amorphous Zr64Hf36 oxynitride with 18% N | ML-r2SCAN with HSE06's shift (remark: a learned potential made the glass; this method failed a lab check) | predicted Tauc gap: 3.8 eV
amorphous 66HfO₂-29.3SiO₂-4.7Al₂O₃ (mol%) | ML-r2SCAN meta-GGA (remark: a learned potential made the glass) | εs: 13
NaAuSn2Cl6 in Pa-3, (100) surface | ML-r2SCAN meta-GGA | surface energy σ: 0.1 J m-2
Ibam Ba2ZnSb2(010) on Fm-3m CoSi2(110) | ML-r2SCAN+rVV10 (remark: this method failed a lab check) | work of interfacial separation: 1.2 J m-2
a-Al₀.₃₅Si₀.₃₄Sc₀.₂₆Y₀.₀₅O₁.₃₈₆N₀.₁₈₉ | ML-r2SCAN meta-GGA (remark: a learned potential made the glass) | predicted band gap (tail states included): 3.6 eV
rhombohedral Co₃InSbS₂ in R3̄m | ML-r2SCAN meta-GGA | compression modulus: 102 GPa
a-Si₀.₇Sr₀.₂Y₀.₁O₁.₆₂₂N₀.₀₈₅ | ML-r2SCAN meta-GGA (remark: a learned potential made the glass) | formation energy per atom: -3.0 eV per atom
MgNi2Ga in Pnma, (101) surface | ML-RPBE | ΔE_O (RPBE): -0.6 eV
TiN(001) on YAlO3(010) (orthorhombic perovskite structure) | ML-r2SCAN+rVV10 with HSE06 band edges | electron barrier height: 3.1 eV
tetragonal calcium neodymium aluminum oxide (CaNdAlO₄) in I4mm | ML-r2SCAN+U | compression modulus: 175 GPa
triclinic C₁₄H₁₃BrN₂PdS in P1̄ | ML-HSE06 hybrid DFT | ΔEf: 0.0 eV per atom
a-Ge₄₀Se₅₄Te₆ | ML-r2SCAN+rVV10 (remark: a learned potential made the glass) | gravimetric density: 4.5 g/cm3